Machine-learning estimates, not calculations

| crystal | space group | case | functional | remark | result |
|---|---|---|---|---|---|
| monoclinic ZrO2 | - | extra, interstitial zirconium atom beside an extra, interstitial sodium atom | estimated HSE06 | shallow levels aren't counted | position of the +2/+1 level above the VBM 4.21 eV |
| ZnTe | F-43m | 0 state of Zr_Zn bound to a nearest-neighbour Zn vacancy, zinc-blende | ML-estimated r2SCAN | - | rate-limiting migration barrier 1.48 eV |
| BeO | - | vacancy-assisted C on O sites (with V_O) carrying total charge +2, wurtzite | estimated r2SCAN | - | rate-limiting migration barrier 3.39 eV |
| silicon | - | interstitial Ni in the first coordination shell of the Be interstitial | estimated HSE06 | shallow levels aren't counted | distance of the +2/0 level below the conduction band 0.73 eV |
| Hf0.5Zr0.5O2 in hafnia's polar orthorhombic form, with Hf and Zr in alternate (001) planes | - | one Lu atom in place of a host Zr atom directly beside the Ga-on-Hf substitution | surrogate HSE06 | - | binding energy (positive if they attract) (Ga_Hf(-3) + Lu_Zr(-1) → Ga_Hf–Lu_Zr(-4)) -0.3 eV |
| anatase TiO2 | I41/amd | 1NN complex of Sr on the Ti sublattice with the Be_Ti substitutional defect | estimated HSE06 | - | binding energy, neutral complex from neutral partners 1.73 eV |
| monoclinic HfO2 | P21/c | La substituting for Hf as a nearest neighbour of In on the Hf sublattice | estimated HSE06 | - | fixed-charge binding energy (q = +1) 1.25 eV |
| 4H-SiC | P63mc | Ga on Si's site next to Sc on C's site | ML-estimated HSE06 | shallow levels aren't counted | -1/-2 thermodynamic level (from VBM) 2.68 eV |
| A-La2O3 | - | nearest-neighbor pair of an extra, interstitial sodium atom and an Al_La substitution | estimated HSE06 | - | equilibrium binding energy at mid-gap 0.51 eV |
| β-Ga2O3 | - | Se_O-Si_Ga complex | estimated HSE06 | - | pair binding energy at total charge +1 -0.31 eV |
| HfSiO4 | - | -1 state of the As_O-V_O pair, zircon-type | ML-r2SCAN | - | energy barrier for diffusion (excluding formation) 4.06 eV |
| In0.5Ga0.5As, with In and Ga in alternate (001) planes (the real alloy is mostly random) | - | Y at a site normally held by In adjacent to Mn at a site normally held by In | ML-predicted HSE06 | shallow levels aren't counted | 0/-1 ionization level above the VBM 0.21 eV |
| bcc Ta | - | P on the Ta site paired with a Ta vacancy | estimated r2SCAN | - | migration barrier 1.09 eV |
| quartz (SiO2) | P3221 | As_O-V_O pair | ML-HSE06 | shallow levels aren't counted | location of ε(+1/0) above the valence band edge 3.89 eV |
| hexagonal BN | - | Al_B-F_N complex | surrogate HSE06 | - | binding energy of the pair in charge state -2 3.04 eV |
| wurtzite AlN | P63mc | Zr on the Al sublattice in the first coordination shell of Na at an interstitial site | ML-estimated HSE06 | - | binding energy for E_F pinned at mid-gap -0.4 eV |